# Properties predicted by machine learning for possibly hypothetical materials

With ML-DFT-r2SCAN, we obtain for tetragonal Ta3Al2 [I4/mmm] a formation energy of -0.20 eV/atom.

With ML-r2SCAN+rVV10, we obtain for trigonal GaSc2S3 [P-3m1] a formation energy of -1.69 eV/atom.

Calculations on cubic Pt7Ga [Fm-3m] with ML-DFT-r2SCAN yield a formation energy of -0.22 eV/atom.

With ML-DFT-r2SCAN, we obtain for trigonal SrHfN [P3] a formation energy of -1.10 eV/atom.

With ML-DFT-r2SCAN, we obtain for cubic Li2AuBi [F-43m] a formation energy of -0.46 eV/atom.

With ML-DFT-r2SCAN, we obtain for TiW2C3 [P63/mmc] a formation energy of -0.42 eV/atom.

Calculations on orthorhombic Tl3WO7 [Cmcm] with ML-DFT-r2SCAN yield a formation energy of -1.37 eV/atom.

With ML-r2SCAN+U, we obtain for rhombohedral Mn2Fe2AsPO12 [R3m] a formation energy of -1.66 eV/atom.

With ML-r2SCAN+U, we obtain for rhombohedral Ca21Mg8Zn3O32 [R-3c] a formation energy of -2.98 eV/atom.

Calculations on tetragonal CaPdAs [P4/nmm] with ML-DFT-r2SCAN yield a formation energy of -1.02 eV/atom.

With ML-DFT-r2SCAN, we obtain for trigonal TiZn3P2Se4 [P3m1] a formation energy of -0.71 eV/atom.

With ML-DFT-r2SCAN, we obtain for Y4Ag2AuAl [R-3m] a formation energy of -0.50 eV/atom.